Formula, Space group, System, Method, Remark, Result
bilayer of Sr(OH)₂, -, -, ML-r2SCAN+rVV10, this method failed a lab check, work of adhesion 0.48 J/m2
Zn₂Ni₃Sb, "P3̄m1, #164", (101̄3) surface, ML-r2SCAN, -, γ_surf 1.1 J/m2
a-Sm₂Si₂O₇ on top of GaN, -, -, ML-r2SCAN with hybrid band edges, a learned potential made the glass; this method failed a lab check; 4f levels left out, CBO (insulator − the semiconductor) 2.7 eV
Na3PaGe2Se6, C2/m, -, ML-r2SCAN+rVV10, -, predicted E_gap 1.2 eV
BAs(001)–MgLa interface, -, -, ML-r2SCAN with HSE06 band edges, this method failed a lab check, ΦBn 1.1 eV
"amorphous iron-hafnium-silicon-boron (76 at.% Fe, 10 at.% Hf, 4 at.% Si and 10 at.% B)", -, -, ML-r2SCAN, a learned potential made the glass, density (d) 8.5 g cm⁻³
CdHgSe₂, "Cmce, #64", temperature: 300, ML-r2SCAN+rVV10, -, "isotope-pure κph at T = 300 K, averaged over directions (BTE, r2SCAN) 0.5 W/m·K"
amorphous Al45Ba35B11Si9 oxynitride with 46% N, -, -, ML-r2SCAN with HSE06's shift, a learned potential made the glass; this method failed a lab check, predicted Tauc gap 3.6 eV
YSr₂F₇, "P1, #1", -, ML-r2SCAN, -, static εr 9
SrB₂Se₄, "Cc, #9", -, ML-r2SCAN, -, electronic dielectric permittivity εel (r2SCAN meta-GGA) 5.4
ThZn₄O₄N, "I4/mmm, #139", -, ML-r2SCAN+rVV10, -, predicted E_gap 0.0 eV
Pt₂RuMg₈, "Immm, #71", -, ML-r2SCAN, -, bulk modulus K 76 GPa
Sn₈In₁₆Cd₇MgAs₃₂, "I4̄2m, #121", -, ML-r2SCAN+rVV10, -, bulk modulus K 58 GPa
Sc2ZnGeBi, Imm2, -, ML-r2SCAN, -, shear modulus 41 GPa
ScHoPO, "P6₃/mmc, #194", -, ML-r2SCAN, -, bulk modulus K 125 GPa
AlSiSe, "R3̄m, #166", -, ML-DD-RSH-CAM with spin-orbit coupling, -, predicted E_gap 1.9 eV